Sc4Ge3, ML-estimated C_11: 168 GPa (RT)
Mo3Sb4.1Te2.9, ML-estimated C_11: 137 GPa (RT)